Learned estimates of DFT results for materials that may not exist:

With ML-DFT (r2SCAN), we obtain for ScMg2Zr2In3B8 (P-1) a shear modulus G of 66 GPa.

Calculations on Zn7O (Fm-3m) with ML-DFT (r2SCAN) yield a shear modulus G of 30.3 GPa.

Calculations on LiZnGe2AsO8 (P1) with ML-DFT (r2SCAN) yield a shear modulus G of 42.9 GPa.

With ML-DFT (r2SCAN), we obtain for Sr2Pd4Ga3 (Cmce) a shear modulus G of 28.1 GPa.

Calculations on LiPtSbS2 (Pca21) with ML-r2SCAN+rVV10 yield a shear modulus G of 38.7 GPa.

With ML-DFT (r2SCAN), we obtain for Ni3Cu2Ga (Cmmm) a shear modulus G of 70 GPa.

Calculations on MnZn3Ga4GeP8 (R3m) with ML-r2SCAN+rVV10 yield a shear modulus G of 44.7 GPa.

Calculations on CrSn(SeO4)2 (C2/m) with ML-r2SCAN+U yield a shear modulus G of 26.3 GPa.

Calculations on Na10Co4O9 (P-1) with ML-r2SCAN+U yield a shear modulus G of 26.4 GPa.

With ML-r2SCAN+rVV10, we obtain for W2Te3 (R-3) a shear modulus G of 32.4 GPa.

With ML-DFT (r2SCAN), we obtain for ZrZn3Pd2 (C2/m) a shear modulus G of 39.0 GPa.

With ML-r2SCAN+rVV10, we obtain for HfSn3Te5 (P3m1) a shear modulus G of 16.7 GPa.

Calculations on GeSeS (P21/c) with ML-r2SCAN+D4 yield a shear modulus G of 9.6 GPa.

Calculations on SrMgCr(PO4)2 (P-1) with ML-DFT (r2SCAN) yield a shear modulus G of 42.7 GPa.

With ML-DFT (r2SCAN), we obtain for NiPt2 (Immm) a shear modulus G of 88 GPa.

With ML-DFT (PBEsol), we obtain for V6SiC3 (P21/m) a shear modulus G of 120 GPa.

With ML-DFT (r2SCAN), we obtain for BaC3As3O9NH10 (P-1) a shear modulus G of 14.5 GPa.

With ML-r2SCAN+U, we obtain for Co3NbO8 (Cc) a shear modulus G of 76 GPa.

Calculations on Mo5In2O2 (Imma) with ML-DFT (r2SCAN) yield a shear modulus G of 65 GPa.

With ML-r2SCAN+rVV10, we obtain for Rb3In2Sb3 (Cmcm) a shear modulus G of 11.0 GPa.

Calculations on K3CuO (Pm-3m) with ML-r2SCAN+rVV10 yield a shear modulus G of 10.6 GPa.

Calculations on Tl3MnI6 (P21/c) with ML-r2SCAN+U+rVV10 yield a shear modulus G of 6.7 GPa.

With ML-r2SCAN+rVV10, we obtain for Sr2P7I (P213) a shear modulus G of 10.7 GPa.

With ML-r2SCAN+U, we obtain for Pd3WF7 (C2/c) a shear modulus G of 11.4 GPa.